Estimated by a model fitted to DFT

Task: estimate the ML-predicted r2SCAN+rVV10 result for FeB-type TiB(210)/cubic AgCl(100) (remark: this method failed a lab check: work of separation).
Answer: work of separation 1.64 J m⁻²

Task: estimate the ML-predicted r2SCAN+rVV10 result for CaF2-type NiSi2(111)/orthorhombic La3TaO7(110) (remark: this method failed a lab check: work of separation).
Answer: work of separation 1.56 J m⁻²

Task: estimate the ML-predicted r2SCAN+rVV10 result for fcc Cu(110)/CrSi2-type NbGe2(10-10).
Answer: work of separation 2.77 J m⁻²

Q: What does ML-predicted r2SCAN+rVV10 give for cubic YMg(100)/orthorhombic YGe3(010)?
A: The work of separation is 2.94 J m⁻².